# Machine-learning estimates for possibly hypothetical materials

When Cd4NiPt (No. 123) is calculated with ML-r2SCAN, the elastic modulus c13 is 87 GPa. We ran ML-r2SCAN on Y8CrIr2 (C2/m) and found that its unscreened plasma energy of the conduction electrons is 1.91 eV. When Mg2TiGeB4O12 (No. 148) is calculated with ML-r2SCAN, the total integrated IR intensity is 20492 km/mol. We ran ML-r²SCAN+rVV10 on Th6Zn2AuTe3 (C2/m) and found that its DOS at EF with SOC is 0.71 per eV per atom. We ran ML-r²SCAN + SOC on KAuSe3 (No. 15) and found that its k-linear conduction-band spin-splitting coefficient is 0.0000 eV Å. When CrRhPtGe3 (P4/nmm) is calculated with ML-r²SCAN+rVV10, the spin polarization ratio at the Fermi energy (absolute value) is 0.3 %. When a-Hf26.9Mg6.1Sc2.9O64.2 is calculated with ML-r²SCAN+rVV10 (remark: a learned potential made the glass), the average cation coordination number is 6.13. When BaPd4V2 (I4/mmm) is calculated with ML-r2SCAN, the ε2 at 0.75 eV excluding the intraband (Drude) term is 39.2.